# Estimates from a network trained on simulations for real and hypothetical materials

Crystal; Symmetry; Case; Functional; Median free path (heat carriers) [nm]
triclinic AlGaMgS3Se; P1; temp. 300 K; ML-r2SCAN+rVV10; 104
MgGe2B12; C2/m; at 300 K; ML-r2SCAN meta-GGA; 169
triclinic Mn3Ca3Te2As4O20; P-1; temp. 300 K; ML-r2SCAN+U; 13.9
Ba2PtSO6; P1; at 300 K; ML-r2SCAN meta-GGA; 12.1